Formula, Space group, Functional, Bulk over shear modulus
KAsF6 (potassium hexafluoroarsenate), "P43, #78", ML-r²SCAN, 2.15
PtAuCa, "P63mc, #186", ML-r²SCAN, 3.11
PtRhY6, "Amm2, #38", ML-r2SCAN+rVV10, 2.60
ZrHo2S5, "Pnma, #62", ML-r²SCAN, 1.85